ML estimates for materials that may not exist (not calculations):

At the ML-r2SCAN+rVV10 with HSE06 band edges level, the La(111)/quartz-structured GeO<sub>2</sub>(0001) interface shows an electron barrier height of 0.5 eV.
According to ML-r2SCAN+rVV10 with HSE06 band edges, the Sb(0001)/Zr-terminated CaZrO<sub>3</sub>(010) interface has an electron barrier height of 3.0 eV.
At the ML-r2SCAN+rVV10 with HSE06 band edges level, the Pb(111)/PbWO<sub>4</sub>(001) interface shows an electron barrier height of 1.0 eV.
According to ML-r2SCAN+rVV10 with HSE06 band edges, the TiAl(101)/AlN(11−20) interface has an electron barrier height of 2.6 eV.
According to ML-r2SCAN+rVV10 with HSE06 band edges, the Fe(110)/LaAlO<sub>3</sub>(10−10) interface has an electron barrier height of 1.7 eV.
According to ML-r2SCAN+rVV10 with HSE06 band edges, the Nb(110)/MgWO<sub>4</sub>(010) interface has an electron barrier height of 0.5 eV.
At the ML-r2SCAN+rVV10 with HSE06 band edges level, the Sc(0001)/NaCl(110) interface shows an electron barrier height of 1.1 eV.
At the ML-r2SCAN+rVV10 with HSE06 band edges level, the Rh(001)/CaF<sub>2</sub>(110) interface shows an electron barrier height of 4.6 eV.
At the ML-r2SCAN+rVV10 with HSE06 band edges level, CuAu(101) on HfO2(111) (baddeleyite structure) shows an electron barrier height of 2.0 eV.
According to ML-r2SCAN+rVV10 with HSE06 band edges, V(110) on GaN(10−10) (wurtzite structure) has an electron barrier height of 1.0 eV.
At the ML-r2SCAN+rVV10 with HSE06 band edges level, Ag(001) on CaCO3(10−14) (calcite structure) shows an electron barrier height of 3.5 eV.
At the ML-r2SCAN+rVV10 with HSE06 band edges level, Ag(111) on CaCO3(10−14) (calcite structure) shows an electron barrier height of 3.7 eV.